ML estimates for real and hypothetical materials (not calculations).

With ML-r²SCAN, we obtain for the (10-10) surface of Ti4MnN3 [P63mc] a work function of 3.40 eV. With ML-GGA-PBEsol, we obtain for the (110) surface of Ac2SnIn [Fm-3m] a work function of 3.19 eV.